Estimates, from a fitted model

Table. ML-estimated bulk modulus B [GPa].
Sr2Zn3H10 = 35.7
Dy2MnTe5I2O13 = 43.4
K2MgZr2O6 = 104
Lu3Fe2Si7 = 128
V1.01Bi0.99O3 = 140
Ca0.88Fe0.12O = 121
Si0.19Ge0.81O2 = 59
CaTi0.54Si1.46O5 = 123
AlTe4Au = 31.6
Co4Sb2S9 = 68
CaTe0.04W0.96O4 = 85
Na3LuGe2O7 = 72
BF5Pt = 19.9
Rb2.8Cs0.2VS4 = 18.7
In0.9Ga0.1Te = 28.1
SmGaO3 = 185
Mn2.3085Co0.1215Fe0.47Ca0.12Al1.98Si3O12 = 178
BaMg2AgF7 = 70
Ta0.2W0.8B = 345
RbOs2S6 = 44.5
Al0.3Ga0.7Au5 = 139
Ga3Ge = 59
RbH3(RhO3)2 = 43.5
DyB12Rh4 = 236